Estimates for ideal, clean interfaces

{"formula": "Pm-3m LiTl(110) on F-43m GaAs(110)", "xc": "ML-predicted r2SCAN+rVV10", "remark": "this method failed a lab check: work of separation", "work of separation [J/m^2]": 0.98}
{"formula": "cubic YZn(100)/cubic LaRh2(100) junction", "xc": "ML-predicted r2SCAN+rVV10", "work of separation [J/m^2]": 3.46}